Output of a DFT surrogate (not calculations):

ML-r²SCAN+U run on Ca4Mn2O7 (Cmce) finished: average sound speed v_avg = 4.50 km s⁻¹
ML-r²SCAN run on Mg2Rh2In3 (C2/m) finished: Debye temperature = 264 K
ML-r²SCAN+rVV10 run on Tl2Sb3Te6 (C2/m) finished: interband ε2 at 2 eV = 37.5
ML-vdW-DF3-opt2 run on SrZnInCu (I4/mmm) finished: cell volume per atom = 22.6 Å³/atom